Values estimated by a neural network for known or invented materials (not calculations)

When RbCu(OH)4 [C2/m] is calculated with ML-HSE06, the estimated bandgap is 3.74 eV.

We ran ML-HSE06 on RbCrP2Se7 [C2] and found that its estimated bandgap is 2.32 eV.